Estimated by a model fitted to DFT

Compound, Theory, Remark, Work of separation [J/m²]
I-43d Bi4Ge3O12(100) on I23 Bi12GeO20(100), ML-r2SCAN+rVV10, -, 1.04
fluorite-type PrH₂ (110) on monoclinic La₂Si₂O₇ (011), ML-r2SCAN+rVV10, this method failed a lab check: work of separation, 1.23
orthorhombic AuSn₄ (010) on orthorhombic YGe (010), ML-r2SCAN+rVV10, -, 1.67
tetragonal CaMoO₄ (001) on orthorhombic Y₃TaO₇ (010), ML-r2SCAN+rVV10, -, 1.09